Estimated by a model fitted to DFT

RbLuS2(10-14) with a TiN(100) overlayer by ML-predicted r2SCAN+rVV10 (remark: this method failed a lab check: work of separation) → work of separation 0.7 J/m²
CaZn2P2(0001) with a ZnSe(110) overlayer by ML-predicted r2SCAN+rVV10 → work of separation 0.4 J/m²
CaSO4(010) with a TmAu(100) overlayer by ML-predicted r2SCAN+rVV10 (remark: this method failed a lab check: work of separation) → work of separation 0.9 J/m²
ScNiSb(100) with a TmTl(100) overlayer by ML-predicted r2SCAN+rVV10 (remark: this method failed a lab check: work of separation) → work of separation 2.4 J/m²
P63/mmc SrAgP(10-10) on I41/amd NbBO4(110) by ML-predicted r2SCAN+rVV10 → work of separation 0.5 J/m²
AuZn(110) with a TbHg(100) overlayer by ML-predicted r2SCAN+rVV10 → work of separation 2.5 J/m²
CdSnAs2(100) with a TiC(100) overlayer by ML-predicted r2SCAN+rVV10 (remark: this method failed a lab check: work of separation) → work of separation 1 J/m²
TaRu(101) with a Nb4AlC3(0001) overlayer by ML-predicted r2SCAN+rVV10 → work of separation 4.7 J/m²
HfGeO4(001) with a cubic ZnS(100) overlayer by ML-predicted r2SCAN+rVV10 → work of separation 0.5 J/m²
Pm-3n Nb3Pt(110) on Pna21 BeSiN2(010) by ML-predicted r2SCAN+rVV10 (remark: this method failed a lab check: work of separation) → work of separation 3.1 J/m²
PdSi(011) with a Pt2Ge3(001) overlayer by ML-predicted r2SCAN+rVV10 → work of separation 2.5 J/m²
LiO(10-10) with a CaCrO4(100) overlayer by ML-predicted r2SCAN+rVV10 → work of separation 0.4 J/m²
Ge(111) with a CoSi(111) overlayer by ML-predicted r2SCAN+rVV10 (remark: this method failed a lab check: work of separation) → work of separation 2.6 J/m²
RuS2(100) with a ZrRu(111) overlayer by ML-predicted r2SCAN+rVV10 (remark: this method failed a lab check: work of separation) → work of separation 2.9 J/m²
P63/mmc Cr2AlC(0001) on P-3m1 Cs2PtC2(10-10) by ML-predicted r2SCAN+rVV10 (remark: this method failed a lab check: work of separation) → work of separation 0.8 J/m²
Fm-3m NbN(100) on Pm-3m ScPd3(100) by ML-predicted r2SCAN+rVV10 → work of separation 2.4 J/m²